{"formula": "Si2GePbO8", "sg": "Pmm2, #25", "xc": "ML-r2SCANh", "static dielectric constant κ": 12.3}
{"formula": "Lu4Zr3O12", "sg": "P-1", "xc": "ML-r2SCAN", "static dielectric constant κ": 19.4}
{"formula": "LaCu(SO4)2", "sg": "P-3m1", "xc": "ML-r2SCAN, with HSE06's ε∞", "static dielectric constant κ": 10.6}
{"formula": "MnTe", "sg": "P63mc", "xc": "ML-r2SCAN and HSE06", "static dielectric constant κ": 7.9}
{"formula": "BaRhHfSbS6", "sg": "Pc, #7", "xc": "ML-HSEsol", "static dielectric constant κ": 21.8}
{"formula": "lanthanum vanadate (LaVO4)", "sg": "C2/c, #15", "xc": "ML-r2SCAN", "static dielectric constant κ": 16.8}
{"formula": "lithium perrhenate (LiReO4)", "sg": "Cmcm, #63", "xc": "ML-r2SCAN", "static dielectric constant κ": 5.77}
{"formula": "Ca3HfZrO7", "sg": "P2_1, #4", "xc": "ML-r2SCAN", "static dielectric constant κ": 22.9}
{"formula": "Na4CrRh3S8", "sg": "P-1, #2", "xc": "ML-r2SCAN", "static dielectric constant κ": 14.3}
{"formula": "Ga7FeSi3SO21", "sg": "Cmme, #67", "xc": "ML-r2SCAN+U and HSE06", "static dielectric constant κ": 10.7}
{"formula": "tri-alpha-PbO2-type zinc tantalate", "xc": "ML-r2SCAN", "static dielectric constant κ": 37.1}
{"formula": "KH7C3O3", "sg": "C2/m", "xc": "ML-r2SCAN and r2SCAN+rVV10", "static dielectric constant κ": 4.19}
{"formula": "Rb3Mo2O8", "sg": "C2/m", "xc": "ML-r2SCAN+U and HSE06", "static dielectric constant κ": 6.6}
{"formula": "YAg(SO4)2", "sg": "R-3, #148", "xc": "ML-r2SCAN", "static dielectric constant κ": 12.1}
{"formula": "potassium hexachlorostannate (K2SnCl6)", "sg": "Fm-3m, #225", "xc": "ML-r2SCAN and r2SCAN+rVV10", "static dielectric constant κ": 6.6}
{"formula": "Ca12IrV7O32", "sg": "P1, #1", "xc": "ML-r2SCANh", "static dielectric constant κ": 12.4}
{"formula": "Ti3Sn2W2O16", "sg": "Aea2, #41", "xc": "ML-r2SCAN", "static dielectric constant κ": 54.6}
{"formula": "TiGe9O20", "sg": "C2/m", "xc": "ML-r2SCAN", "static dielectric constant κ": 17.1}
{"formula": "Si2GeB11P8", "sg": "Cm, #8", "xc": "ML-r2SCANh", "static dielectric constant κ": 9.3}
{"formula": "MgAl3SiN5", "sg": "C222_1, #20", "xc": "ML-r2SCAN", "static dielectric constant κ": 8.1}
{"formula": "double perovskite Ca2LuNbO6", "xc": "ML-r2SCAN", "static dielectric constant κ": 35.8}
{"formula": "Cd2MnTe3", "sg": "P3m1, #156", "xc": "ML-r2SCAN+rVV10 and HSE06", "static dielectric constant κ": 9.4}
{"formula": "MgCr2Te4", "sg": "Fd-3m, #227", "xc": "ML-r2SCAN and HSE06", "static dielectric constant κ": 11.9}
{"formula": "yttrium orthoferrite (YFeO3)", "sg": "R3c, #161", "xc": "ML-r2SCAN", "static dielectric constant κ": 23.2}